Estimated by a model fitted to DFT

1. HfO2 (Pca21), Ca_Hf-Li_i complex: ML-predicted HSE06 association energy for Ca_Hf(-2) + Li_i(-1) → Ca_Hf–Li_i(-3) 0.14 eV
2. zinc-blende CdTe (F-43m), nearest-neighbour configuration of the Nb-on-Cd substitution and a single F atom replacing Te: surrogate HSE06 pair binding energy (F_Te(+1) + Nb_Cd(0) → F_Te–Nb_Cd(+1)) 0.33 eV
3. CuAu-I ordered InGaAs2 (P-4m2), first-neighbour pair formed by the Mo-on-Ga substitution and a single H interstitial, an ordered alloy: ML-HSE06 binding energy in the neutral charge state 0.38 eV
4. tungstenite (WS2) (P63/mmc), P_S-Li_i complex: ML-HSE06 binding energy with the Fermi level at the conduction band's bottom 0.64 eV
5. wurtzite GaN, one Sr atom in place of a host Ga atom next to substitutional As on the N site: estimated HSE06 energy released by the reaction As_N(0) + Sr_Ga(-1) → As_N–Sr_Ga(-1) -0.35 eV
6. rhombohedral LaAlO3, substitutional sodium on the aluminum sublattice paired with an extra, interstitial manganese atom: ML-HSE06 (remark: shallow levels aren't counted) +2/+1 ionization level above the VBM 1.57 eV
7. bulk hexagonal BN, extra, interstitial chlorine atom beside lithium substituting for boron: estimated HSE06 (remark: shallow levels aren't counted) transition level above valence band (-1/-3) 5.43 eV
8. θ-Al2O3 (C2/m), F_i defect immediately neighbouring P substituting for Al: ML-estimated HSE06 binding energy of the complex formed via P_Al(+2) + F_i(0) → P_Al–F_i(+2) 0.03 eV
9. w-AlN, Mo_Al-Al_i complex: estimated HSE06 binding energy (attraction positive) for Mo_Al(+1) + Al_i(+2) → Mo_Al–Al_i(+3) 0.92 eV
10. silicon, complex of a Co atom at an interstitial site and an extra, interstitial N atom: ML-estimated HSE06 binding energy, neutral complex from neutral partners 1.79 eV
11. 3C-SiC, vacancy of Si next to interstitial Co: surrogate HSE06 (remark: shallow levels aren't counted) thermodynamic 0/-1 level above the valence band 2.1 eV
12. Si2N2O (Cmc21), interstitial Mn in the +2 charge state, orthorhombic: estimated r2SCAN migration enthalpy 0.47 eV
13. monoclinic ZrO2, Ti interstitial [0]: ML-r2SCAN activation energy for migration 2.38 eV
14. zinc-blende GaAs, S at a site normally held by As directly beside the C interstitial: estimated HSE06 (remark: shallow levels aren't counted) (+1/0) level measured from the valence band maximum 0.65 eV
15. β-Si3N4, single H interstitial next to a single Fe interstitial: surrogate HSE06 (remark: shallow levels aren't counted) E(+1/0) − E_VBM 2.55 eV
16. α-quartz SiO2, C on Si's site next to Ca on Si's site: ML-estimated HSE06 (remark: shallow levels aren't counted) transition level above valence band (+1/0) 1.32 eV